Approximate values from a learned model

1. Pm-3m BaNbO3(110) on P4/nmm CaHI(001): ML-r²SCAN+rVV10 with HSE06 band edges (remark: this method failed a lab check) E_c − E_F at the interface 0.32 eV
2. Fm-3m Au(111) on Cmcm CaPtO3(011): ML-r²SCAN+rVV10 with HSE06 band edges (remark: this method failed a lab check) E_c − E_F at the interface 1.85 eV
3. Cmcm V2B3(010) on P-3m1 MgCl2(0001): ML-r²SCAN+rVV10 with HSE06 band edges (remark: this method failed a lab check) E_c − E_F at the interface 0.86 eV
4. P63/mmc Os(0001) on Ia-3d Y3Al5O12(100), fit 3: ML-r²SCAN+rVV10 with HSE06 band edges (remark: this method failed a lab check) E_c − E_F at the interface 2.54 eV
5. Ni3Sn4(100)/MgIn2S4(100): ML-r²SCAN+rVV10 with HSE06 band edges (remark: this method failed a lab check) E_c − E_F at the interface 0.49 eV
6. Fm-3m ThSe(100) on Fm-3m CdO(100): ML-r²SCAN+rVV10 with HSE06 band edges (remark: this method failed a lab check) E_c − E_F at the interface -1.07 eV
7. TiAl3(101)/InGaSb2(100) [zincblende (110)]: ML-r²SCAN+rVV10 with HSE06 band edges (remark: this method failed a lab check) E_c − E_F at the interface -0.05 eV
8. PdTe(10-10)/LaOCl(001): ML-r²SCAN+rVV10 with HSE06 band edges (remark: this method failed a lab check) E_c − E_F at the interface 2.66 eV
9. ScAl3(111)/RbTbSe2(0001): ML-r²SCAN+rVV10 with HSE06 band edges (remark: this method failed a lab check; 4f levels left out) E_c − E_F at the interface 2.57 eV
10. P63/mcm Y5Si3(10-10) on Pnma LaLuO3(100): ML-r²SCAN+rVV10 with HSE06 band edges (remark: this method failed a lab check) E_c − E_F at the interface 2.23 eV
11. Co2FeAl(100)/TeO2(101): ML-r²SCAN+rVV10 with HSE06 band edges (remark: this method failed a lab check) E_c − E_F at the interface 1.72 eV
12. R32 Ni3Se2(11-20) on R-3m LaSb5O12(10-14), fit 2: ML-r²SCAN+rVV10 with HSE06 band edges (remark: this method failed a lab check) E_c − E_F at the interface 1.70 eV
13. WTe2(001)/ZnTe(110): ML-r²SCAN+rVV10 with HSE06 band edges (remark: this method failed a lab check) E_c − E_F at the interface 1.24 eV
14. TaIr3(100)/Bi4Si3O12(110): ML-r²SCAN+rVV10 with HSE06 band edges (remark: this method failed a lab check) E_c − E_F at the interface 2.27 eV
15. AlB2(0001)/CoCr2O4(100): ML-r²SCAN+rVV10 with HSE06 band edges (remark: this method failed a lab check) E_c − E_F at the interface 1.85 eV
16. NdZn(100)/LaP(100): ML-r²SCAN+rVV10 with HSE06 band edges (remark: this method failed a lab check; 4f levels left out) E_c − E_F at the interface -0.46 eV
17. SrGa4(112)/PbS(100): ML-r²SCAN+rVV10 with HSE06 band edges (remark: this method failed a lab check) E_c − E_F at the interface -0.30 eV
18. Co2Al9(001)/RbHoS2(10-14): ML-r²SCAN+rVV10 with HSE06 band edges (remark: this method failed a lab check; 4f levels left out) E_c − E_F at the interface 0.67 eV
19. fcc Ge(111)/GaSe(0001) [P63/mmc]: ML-r²SCAN+rVV10 with HSE06 band edges (remark: this method failed a lab check) E_c − E_F at the interface 0.75 eV
20. BaMoO3(111)/KAs(001): ML-r²SCAN+rVV10 with HSE06 band edges (remark: this method failed a lab check) E_c − E_F at the interface 0.74 eV
21. Ni3Sn4(100)/cubic LaAlO3(110): ML-r²SCAN+rVV10 with HSE06 band edges (remark: this method failed a lab check) E_c − E_F at the interface 1.16 eV
22. In(110)/rhombohedral Al2O3(0001), fit 2: ML-r²SCAN+rVV10 with HSE06 band edges (remark: this method failed a lab check) E_c − E_F at the interface 4.63 eV
23. YZn(100)/KSnAs(10-10): ML-r²SCAN+rVV10 with HSE06 band edges (remark: this method failed a lab check) E_c − E_F at the interface 0.68 eV
24. Ru(0001)/BaTiF6(11-20): ML-r²SCAN+rVV10 with HSE06 band edges (remark: this method failed a lab check) E_c − E_F at the interface 0.64 eV
25. P63/mmc Ru(0001) on I41/a CaMoO4(001): ML-r²SCAN+rVV10 with HSE06 band edges (remark: this method failed a lab check) E_c − E_F at the interface 0.70 eV
26. Al(110)/AlPO4(10-10), fit 2: ML-r²SCAN+rVV10 with HSE06 band edges (remark: this method failed a lab check) E_c − E_F at the interface 0.67 eV
27. VH2(110)/ScTaO4(11-1): ML-r²SCAN+rVV10 with HSE06 band edges (remark: this method failed a lab check) E_c − E_F at the interface 1.51 eV
28. Tc(10-11)/ferroelectric orthorhombic HfO2(210): ML-r²SCAN+rVV10 with HSE06 band edges (remark: this method failed a lab check) E_c − E_F at the interface 2.16 eV
29. TbHg(110)/BiTaO4(010): ML-r²SCAN+rVV10 with HSE06 band edges (remark: this method failed a lab check; 4f levels left out) E_c − E_F at the interface 0.66 eV
30. PtSi(101)/B6As(10-11): ML-r²SCAN+rVV10 with HSE06 band edges (remark: this method failed a lab check) E_c − E_F at the interface 1.79 eV
31. P4/mmm MnPt(001) on I41/amd LuPO4(100): ML-r²SCAN+rVV10 with HSE06 band edges (remark: this method failed a lab check) E_c − E_F at the interface 3.37 eV
32. YAg(111)/FeGa3(001): ML-r²SCAN+rVV10 with HSE06 band edges (remark: this method failed a lab check) E_c − E_F at the interface 0.54 eV